| Formula | Symmetry | System | Functional | Remark | Defect formation energy at mid-gap [eV] |
|---|---|---|---|---|---|
| AgCu2SbS4 | I-42m | Si on Sb's site, in the growth that favours it most | ML-r2SCAN with HSE06 band edges | further charges may be stable | 0.3 |